A fitted model's guesses for materials that may not exist (not first-principles results)

Crystal; Space group; Functional; Modulus of rigidity [GPa]
Na3CeMo4O12; Im-3; ML-r2SCAN; 98
CuBeP; P4/nmm; ML-r2SCAN; 52